# Predictions of a model fitted to DFT for materials that may not exist (not simulated directly)

Calculations on Ag₃Sn deposited on GaN(101̄0) with ML-r2SCAN with HSE06 band edges (remark: this method failed a lab check) yield a Schottky barrier to the conduction band of 1.16 eV. With ML-r2SCAN with HSE06 band edges, we obtain for Cu₂Sb deposited on InP(110) (remark: this method failed a lab check) a Schottky barrier to the conduction band of 0.37 eV. Calculations on Sc₃CoC₄ deposited on AlN(101̄0) with ML-r2SCAN with HSE06 band edges (remark: this method failed a lab check) yield a Schottky barrier to the conduction band of 2.56 eV. Calculations on HfOs deposited on BeTe(110) with ML-r2SCAN with HSE06 band edges (remark: this method failed a lab check) yield a Schottky barrier to the conduction band of 1.48 eV. Calculations on MgB₂ deposited on Si(001), with B segregation with ML-r2SCAN with HSE06 band edges (remark: this method failed a lab check) yield a Schottky barrier to the conduction band of 0.53 eV. With ML-r2SCAN with HSE06 band edges, we obtain for Ti₃Au deposited on α-Ga₂O₃(112̄0) (remark: this method failed a lab check) a Schottky barrier to the conduction band of 0.23 eV. With ML-r2SCAN with HSE06 band edges, we obtain for OsO₂ deposited on ZnO(0001) (remark: this method failed a lab check) a Schottky barrier to the conduction band of 0.98 eV. Calculations on NbB₂ deposited on Ga₂AsP(110) with ML-r2SCAN with HSE06 band edges (remark: this method failed a lab check) yield a Schottky barrier to the conduction band of 0.90 eV. Calculations on HfSi deposited on GaN(0001̄) with ML-r2SCAN with HSE06 band edges (remark: this method failed a lab check) yield a Schottky barrier to the conduction band of 0.50 eV. Calculations on ScRh3 on InGaAs2(110) with ML-r2SCAN with HSE06 band edges (remark: this method failed a lab check) yield a Schottky barrier to the conduction band of -0.13 eV. With ML-r2SCAN with HSE06 band edges, we obtain for Nb3Ir on InGaAs2(001) (remark: this method failed a lab check) a Schottky barrier to the conduction band of -0.06 eV. Calculations on Ti₂Pd deposited on Ge(001) with ML-r2SCAN with HSE06 band edges (remark: this method failed a lab check) yield a Schottky barrier to the conduction band of 0.45 eV.